Machine-learning estimates, not calculations

4H-silicon carbide, S$_{\mathrm{Si}}$–Cr$_{\mathrm{i}}$ complex by estimated hybrid DFT (HSE06) -> E$_{bind}$ ((S$_{\mathrm{Si}}$-Cr$_{\mathrm{i}}$)$^{1-}$ formed from S$_{\mathrm{Si}}^{0}$ + Cr$_{\mathrm{i}}^{1-}$, energy cost of separating the pair) 1.55 eV
polar orthorhombic hafnium oxide in Pca2$_{1}$, Mn hopping between interstitial positions, doubly positive by ML-predicted hybrid DFT (HSE06) -> migration barrier 2.8 eV
monoclinic zirconia in P2$_{1}$/c, Ag$_{\mathrm{Zr}}$–Y$_{\mathrm{Zr}}$ complex by surrogate hybrid DFT (HSE06) (remark: shallow levels aren't counted) -> (1+/0) CTL below the CBM 4.78 eV
alpha-alumina in R$\bar{3}$c, Ni$_{\mathrm{Al}}$–Si$_{\mathrm{Al}}$ complex by surrogate hybrid DFT (HSE06) (remark: shallow levels aren't counted) -> (3-/4-) CTL above the VBM 7.96 eV